BeSiN2 [Pna21], neutral point defect V_N by ML-r2SCAN meta-GGA => ΔM_tot per vacancy 1.032 μB
Ti7Zn3In2Fe9Ir [Fm-3m], neutral In vacancy by ML-r2SCAN meta-GGA => ΔM_tot per vacancy 0.181 μB
Rh2FeAl [Fm-3m], neutral point defect V_Fe by ML-r2SCAN meta-GGA => ΔM_tot per vacancy -3.441 μB
ZnHf(PO4)2 [C2/m], neutral O vacancy by ML-r2SCAN meta-GGA => ΔM_tot per vacancy -0.001 μB
SrMgZnN2 [P-3m1], neutral N vacancy by ML-r2SCAN meta-GGA => ΔM_tot per vacancy 0.012 μB
CdGaAsSe [P3m1], neutral point defect V_Se by ML-r2SCAN meta-GGA => ΔM_tot per vacancy 0.002 μB
ZrWO5 [P21/c], neutral point defect V_O by ML-r2SCAN meta-GGA => ΔM_tot per vacancy 0.011 μB
Be3Cu6Si2GeTe12 [Pm], neutral point defect V_Cu by ML-r2SCAN meta-GGA => ΔM_tot per vacancy 0.001 μB